ML estimates for possibly hypothetical materials.

According to ML-r2SCAN, 94Ta2O5-6Y2O3 glass (mol%) (remark: a learned potential made the glass) has an E_form of -2.84 eV per atom.
At the ML model of a dielectric-dependent hybrid+SOC level, the interface of BaHfxGe1−xO3 (x = 0.75) with LaScO3 (substrate: SrZrO3(001)) (remark: this method failed a lab check) shows an Ec(LaScO3) - Ec(BaHf0.75Ge0.25O3) of 0.55 eV.
According to ML-r2SCAN+rVV10, Mg2Zn2Hg3Se6 in P-1 (temperature: 300) has an isotropic average of the lattice thermal conductivity tensor at 300 K without isotopic disorder (phonon Boltzmann equation, r2SCAN meta-GGA) of 0.53 W/m·K.
At the ML-r2SCAN level, a (231)-oriented surface of SZn4 in I4/m shows an electron work function of 4.14 eV.
At the ML-r2SCAN with HSE06 band edges level, a RuZn3 contact on BAs(110) (remark: this method failed a lab check) shows a ΦBn of 1.52 eV.
At the ML-BEEF-vdW, on RPBE's structures level, the (100) surface of Ba2TaC2 in C2/c shows a BEEF-vdW-computed energy of adsorption for CO of -1.32 eV.
At the ML-r2SCAN level, TiCu6O8F6 in C2/m shows an incompressibility of 76 GPa.
According to ML-r2SCAN, the Au_Rh–Rh_Au double antisite in RhAu7 in Fmmm (charge: 0) has a close anti-site pair energy of -0.04 eV.
At the ML-r2SCAN+rVV10 level, 90.9GeO2-7Bi2O3-2.1TiO2 glass (mol%) (remark: a learned potential made the glass) shows an E_form of -1.70 eV per atom.
According to ML-r2SCAN, Si0.53Y0.33Mg0.14O1.523N0.115 glass (remark: a learned potential made the glass) has an E_form of -3.09 eV per atom.
According to ML-r2SCAN, TaMn on amorphous HfO2 (remark: a learned potential made the glass) has a work per unit area to separate the interface without relaxation of 3.23 J/m².
At the ML-r2SCAN with HSE06 band edges level, a Sc5Si3 contact on AlAs(001) (remark: this method failed a lab check) shows a ΦBn of 0.56 eV.